Rough figures, taken from calculations and perturbed at random

* wurtzite AlN, nearest-neighbor pair of an extra, interstitial N atom and Ge replacing an Al atom: approximate HSE06 (remark: the host may rearrange around Ge_Al–N_i(-4); Ge_Al–N_i(-4) may not be converged) -2/-4 thermodynamic level below the CBM 0.99 eV
* BN in F-43m, C on N's site next to a vacancy of B: approximate HSE06 (remark: C_N–v_B can rearrange into a lower defect) transition level below conduction band (0/-1) 3.89 eV